Output of a DFT surrogate for known or invented materials

Formula, Symmetry, System, Functional, Remark, Result
ScNi2Ga/diamond(111) interface, -, -, ML-r²SCAN with HSE06 band edges, this method failed a lab check, n-type Schottky barrier 4.1 eV
PrScSi2O7, C2, -, an ML model of an optimally tuned hybrid with spin-orbit coupling, 4f levels left out, predicted band gap E_g 8.0 eV
GeSnO4, Cm, Sb on Sn's site, ML-HSE06, further charges may be stable, donor level (0/+1) above E_v 3.1 eV
triclinic Ta11BiTe4S8, P-1, -, ML-r2SCAN, -, predicted band gap E_g 0.0 eV
amorphous Hf0.8Al0.2O1.9/Si insulator-semiconductor interface, -, -, "ML-r²SCAN with hybrid band edges, after melting in r²SCAN", this method failed a lab check, conduction-band edge of the insulator above that of the semiconductor 1.6 eV
film of Ta2Te3(20-1) (C2/m) on KGa3(112) (I-4m2), -, -, ML-r²SCAN+rVV10, this method failed a lab check, work of interfacial separation 0.6 J/m2
amorphous As40Se42S18, -, -, ML-r²SCAN+rVV10, a learned potential made the glass, energy of formation from the elements 0.0 eV/atom
film of Sc2Se3(001) (Fddd) on NaTmS2(10-14) (R-3m), -, -, ML-r²SCAN+rVV10, this method failed a lab check, work of interfacial separation 0.9 J/m2
La3YNi2, C2/m, -, ML-r2SCAN, -, ΔE_f -0.2 eV/atom
rhombohedral La3GdO6, R-3, vanadium dopant on a Gd site, ML-r²SCAN with HSE06 band edges, further charges may be stable, acceptor level (-1/0) above E_v 4.1 eV
Pt3Sn(111)/HfO2(101) (tetragonal zirconia structure) interface, -, -, ML-r²SCAN+rVV10 with HSE06 band edges, -, n-type Schottky barrier 2.9 eV
"InAs/In0.375Ga0.625As0.5Sb0.5 heterojunction, pseudomorphic on InAs(001)", -, -, ML-HSE06 + spin-orbit coupling, this method failed a lab check, conduction-band edge of the second layer above that of the first layer 0.4 eV